Surrogate-model predictions

tetragonal niobium phosphide (001) with a tetragonal Nb21S8(100) overlayer was studied in ML-estimated r2SCAN+rVV10, where its work of separation equals 4.2 J m-2.

Within ML-estimated r2SCAN+rVV10, tetragonal hafnium dihydride (112) with a hexagonal rhenium(10-10) overlayer is found to have a work of separation of 3.45 J m-2.

Within ML-estimated r2SCAN+rVV10, P-4m2 AlInP2(100) [zincblende (110)] on P-1 Te3SeO8(001) is found to have a work of separation of 0.48 J m-2.

strontium(111)/ditantalum silicide (112) was studied in ML-estimated r2SCAN+rVV10 (remark: this method has passed no lab check, and failed one on pairs that react), where its work of separation equals 1.91 J m-2.